ML-r²SCAN with HSE06 band edges gives a Co atom occupying an In lattice site in IGZO [R3m] (remark: further charges may be stable) a (+/0) donor level above the valence band of 0.96 eV.
ML-HSE06+SOC predicts that the junction between Ga₀.₇₅Al₀.₂₅Sb and In₀.₁₈₇₅Al₀.₂₅Ga₀.₅₆₂₅As, pseudomorphic on In₀.₈₇₅Al₀.₁₂₅As(001) (remark: this method failed a lab check) has a conduction band offset (In₀.₁₈₇₅Al₀.₂₅Ga₀.₅₆₂₅As relative to Al₀.₂₅Ga₀.₇₅Sb) of -0.73 eV.
ML-r²SCAN+rVV10 gives the (110) surface of Ga₃AlO₃ [P-1] a work function φ of 4.23 eV.
ML-r²SCAN+rVV10 with HSE06 band edges gives a film of Pt₃Sn(111) on HfO₂(101) (tetragonal zirconia type) a ΦBn of 2.86 eV.
ML-DFT-r2SCAN gives CaCd₃S₄ [P-42₁m] a heat of formation of -1.12 eV atom⁻¹.
ML-DFT-r2SCAN gives the (010) surface of ZnGa₂SiN₄ [Pc] an IP of 5.69 eV.
ML-DFT-r2SCAN predicts that V₂PtN [R-3m] has a plasma energy of 4.94 eV.
ML-DFT-r2SCAN gives a single Sr ↔ Zn site swap in SrAu₈Zn₄ [I4/mmm] (charge: 0) an antisite pair formation energy (nearby sites) of 1.79 eV.
ML-DFT-r2SCAN predicts that Sr₇Sb₂O₁₂ [R32] has a shear modulus G of 49 GPa.
ML-DFT-r2SCAN predicts that Y4ZnPSe2 [P2/m] has a plasma energy of 2.74 eV.
ML-r²SCAN and HSE06 predicts that K₂La₂IrO₇ [R-3c] has a static dielectric constant κ of 17.0.
ML-DFT-r2SCAN predicts that the (112) surface of Gd₂Po₄O₁₁ [C2/c] has a surface energy of 0.61 J m⁻².
ML-r²SCAN+rVV10 with HSE06 band edges predicts that the LiCl(100)/AlGaN₂(100) [wurtzite (11-20)] heterojunction has a valence band offset (LiCl relative to AlGaN₂) of -2.26 eV.
ML-DFT-r2SCAN gives Rh₆IrSi [Pm-3] an estimated electronic band gap of 0.00 eV.
ML-r²SCAN+U and HSE06 gives FeBaF₆ [R-3] a static dielectric constant κ of 8.8.
ML-r²SCAN with hybrid band edges predicts that amorphous Be₀.₉Dy₀.₁O₁.₁/1L MoTe₂ (remark: a learned potential made the glass; this method failed a lab check; 4f levels left out) has a conduction band offset (Be₀.₉Dy₀.₁O₁.₁ relative to MoTe₂) of 3.15 eV.